* PtGe (space group P-3m1): ML-r2SCAN bulk resistivity × electron mean free path 10 ×10⁻¹⁶ Ω m²